These calculated values have been blurred a little, so none is exact

approximate HSE06 hybrid DFT predicts that hafnium-site strontium neighboring hafnium-site scandium in ferroelectric orthorhombic hafnium(IV) oxide has a transition level (−3/−1) above E_v of 2.01 eV.